Machine-learning estimates, not calculations

formula; space group; case; functional; remark; result
tetragonal TiSrO3; I4/mcm, No. 140; complex formed by an interstitial vanadium atom and Sr-site Y; ML-estimated HSE; -; binding energy of the complex for n-type limit, E_F = E_c (positive = bound) 0.06 eV
polar orthorhombic HfO2; -; Na on Hf's site next to Sr on Hf's site; surrogate HSE06; shallow levels aren't counted; location of ε(0/-1) above the valence band edge 1.03 eV
c-silicon; -; defect pair of substitutional Zn and substitutional vanadium; ML-predicted DFT-HSE06; shallow levels aren't counted; transition level above valence band (+1/0) 0.01 eV
Ga2O3; C2/m; migration of interstitial gold, β-phase, charge -1; ML-estimated r2SCAN; -; activation energy for migration 0.77 eV
rhombohedral perovskite LaAlO3; -; one La atom in an interstitial position and the H interstitial on neighbouring sites; ML-estimated HSE06; shallow levels aren't counted; transition level above valence band (+4/+2) 3.42 eV
rutile GeO2; P42/mnm; Ag_Ge substitutional defect next to a vacancy on the O sublattice; surrogate HSE06; shallow levels aren't counted; transition level above valence band (+1/0) 0.76 eV
wurtzite ZnO; -; nearest-neighbour pair of a single Fe interstitial and a vacancy on the Zn sublattice; ML-estimated HSE06; -; stabilization energy of the pair in v_Zn(-1) + Fe_i(+2) → v_Zn–Fe_i(+1) 4.1 eV
bulk 2H-MoS2; -; single P atom replacing S paired with B on the Mo sublattice at nearest-neighbour distance; ML-estimated HSE06; shallow levels aren't counted; charge transition level (-2/-3) below the conduction band minimum 0.2 eV
bixbyite Y2O3; -; interstitial Se atom with charge +2; estimated r2SCAN; -; rate-limiting migration barrier 1.53 eV
3C-SiC; -; N_Si–V_Si complex in the +2 charge state; estimated HSE06; -; long-range migration barrier 7.27 eV
bixbyite In2O3; -; +1 state of interstitially diffusing Cr; ML-r2SCAN; -; long-range migration barrier 0.8 eV
wurtzite GaN; -; nearest-neighbor pair of yttrium replacing a gallium atom and carbon substituting for nitrogen; ML-predicted HSE06; -; binding energy with the Fermi level at the valence band's top 0.85 eV
ZnS; -; interstitial W carrying total charge +3, zinc-blende; ML-predicted r2SCAN; -; long-range migration barrier 1.27 eV
Hf0.5Zr0.5O2 in hafnia's polar orthorhombic form, with Hf and Zr in alternate (001) planes; -; Al on the Hf sublattice next to an empty Zr lattice site; ML-estimated HSE06; shallow levels aren't counted; transition level for 0/-1 relative to the VBM 1.21 eV
bixbyite Sc2O3; -; tin at a scandium site next to a tantalum atom occupying a scandium site; ML-HSE06; -; charge-conserving binding energy for Sn_Sc(+1) + Ta_Sc(+2) → Sn_Sc–Ta_Sc(+3) -0.36 eV
La2O3; P-3m1; -1 state of As_La bound to a nearest-neighbour La vacancy, hexagonal; surrogate r2SCAN; -; diffusion barrier 2.29 eV
cubic CeO2; -; In-on-Ce substitution and Cd substituting for Ce side by side; ML-HSE06; -; charge-neutral pair binding energy 0.89 eV
α-Al2O3; R-3c; C_O-Mn_Al pair; ML-HSE06; shallow levels aren't counted; (+5/+4) level measured from the valence band maximum 1.3 eV
WSe2; -; Hf interstitial in the 0 charge state, bulk 2H; estimated HSE06; -; migration barrier 1.81 eV
zircon, ZrSiO4; -; vacancy on the O site beside B in place of one Zr atom; ML-estimated HSE06; shallow levels aren't counted; ε(-2/-3) referenced to the valence band edge 5.99 eV
zinc-blende InP; F-43m; W-on-In substitution paired with the Zn_In substitutional defect at nearest-neighbour distance; ML-predicted HSE06; shallow levels aren't counted; location of ε(+1/0) above the valence band edge 0.97 eV
zinc-blende GaAs; -; As_Ga-V_Ga complex; ML-HSE06; -; energy lowering upon pairing, As_Ga(+2) + v_Ga(-2) → As_Ga–v_Ga(0) 1.36 eV
monoclinic ZrO2; P21/c; C_O substitution next to In at a Zr site; ML-estimated HSE06; shallow levels aren't counted; location of ε(+2/+1) above the valence band edge 3.18 eV
Si2N2O; Cmc21; Ar on interstitial sites in the -2 charge state, orthorhombic; ML-predicted r2SCAN; -; hopping barrier for long-range diffusion 1.12 eV
hafnon (HfSiO4); -; complex of a Cl_O substitution and a Co atom at an interstitial site; ML-predicted HSE06; -; binding energy (positive if they attract) (Fermi level at the valence band's top) -1.26 eV
CaF2; Fm-3m; S on F's site next to interstitial O; ML-predicted HSE06; shallow levels aren't counted; transition level for -1/-3 relative to the VBM 5.96 eV
BN; F-43m; K on the B sublattice next to an empty B lattice site; ML-predicted HSE06; -; stabilization energy of the pair in K_B(-2) + v_B(-1) → K_B–v_B(-3) 1.75 eV
C; Fd-3m; -1 state of Cu_C + V_C complex, diamond-cubic; ML-r2SCAN; -; migration barrier 7.87 eV
rock-salt MgO; -; La-on-Mg substitution and Re substituting for Mg on neighbouring sites; ML-HSE06; shallow levels aren't counted; transition level for +1/0 relative to the VBM 5.37 eV